formula & symmetry & theory & Debye temperature θ$_{D}$ from the average phonon frequency [K] \\
\hline
RhPd2As3 & P-3m1 & ML-r2SCAN+rVV10 & 286 \\